The following values are all machine-learning estimates of the named functional's results, rather than calculations or measurements. Some random noise has been added.

When a pair of adjacent defects in 4H-SiC comprising Sb on the C sublattice and an interstitial Ru atom is treated with ML-estimated HSE06, the pair binding strength (energy by which the neutral pair lies below its separate neutral constituents) is about 0.1 eV.
For one Zn atom in place of a host Si atom at the buried interface of ZrGe (FeB type)-covered Si(001) (remark: an idealized interface), the segregation energy (energy change on moving the dopant from inside the semiconductor to its most stable interface site) expected from ML-estimated r2SCAN is about -1.96 eV.
Within ML-estimated HSE06, the binding energy for In2O3 with the Te_O substitutional defect sitting right next to the Br_O substitutional defect (remark: all defects neutral) comes to -0.2 eV.
Applied to the first-neighbour pair formed by an interstitial Hf atom and a single Ru interstitial in 3C-SiC, ML-estimated HSE06 gives the defect-pair binding energy (all species neutral, positive for attraction) as 2.7 eV.
